## Pd2Ti4TaSe12 in P222_1, no. 17
ML-r²SCAN+rVV10 results
K0: 45.8 GPa

## FeW2V2Si4 in C2/m, no. 12
ML-r²SCAN results
K0: 222 GPa

## FeZn7GeTe14S2 in I4/mmm, no. 139
ML-r²SCAN+rVV10 results
K0: 37.4 GPa

## Al8Sb7As in F-43m, no. 216
ML-r²SCAN+rVV10 results
K0: 59 GPa

## PtF2 in P2_12_12_1, no. 19
ML-r²SCAN+rVV10 results
K0: 42.5 GPa

## K2Rb6Cl3O2 in I41/amd
ML-r²SCAN+rVV10 results
K0: 17.2 GPa

## ZnTa4Ba3O14 in P2_1, no. 4
ML-r²SCAN results
K0: 133 GPa

## Rh4Ru2Co2Th3Nd2 in P4/mmm, no. 123
ML-r²SCAN results
K0: 128 GPa

## FeNi3S4 in P-43m, no. 215
ML-r²SCAN results
K0: 53 GPa

## Zn2Ni2AlMg in P-3m1, no. 164
ML-r²SCAN results
K0: 117 GPa

## TiTmN2 in P4/mmm, no. 123
ML-r²SCAN results
K0: 231 GPa

## Hf2Te3Se4 in P-3, no. 147
ML-r²SCAN results
K0: 17.3 GPa